Estimates, from a fitted model

# ML-estimated band gap [eV]; ML-estimated Debye temperature [K]; ML-estimated static relative permittivity; ML-estimated heat of formation [eV/atom]; ML-estimated bulk modulus B [gigapascals]
Al1.09Cu0.91Se1.9 is 2.7, 277, 8, -0.80, 75
LaBa2PO6 is 5.7, 358, 18, -3.34, 106
Na0.5Ge0.3Si0.7Pb1.75S4 is 2.2, 200, 31, -0.71, 32.4
Ti2KBr9 is 2.2, 124, 9, -1.46, 10.4
Nd0.1Gd0.9BO3 is 6.1, 478, 12, -3.39, 150
CdY2O4 is 4.2, 399, 13, -3.18, 138
Cs1.6Rb0.4LiLuCl6 is 7.5, 183, 7.7, -2.46, 21.3
Zr0.9Ti0.1S3 is 1.8, 302, 11, -1.56, 45.2
Cd9In4Hg4Sb4Te13 is 0.71, 158, 16, -0.32, 37.9
HoNi0.9016SbS0.0184 is 0.19, 316, 20, -0.97, 98
Bi2Te2.21Se0.79 is 0.24, 166, 100, -0.19, 38.0
Cu3TePS3 is 1.7, 291, 11, -0.28, 73
BiBaBrO2 is 3.5, 187, 14, -2.12, 40.0
Sb3AgSe5 is 1.0, 165, 69, -0.22, 33.5
LaCu3Te3 is 0.53, 215, 17, -0.71, 54
TlTbSe2 is 1.4, 181, 23, -1.52, 41.8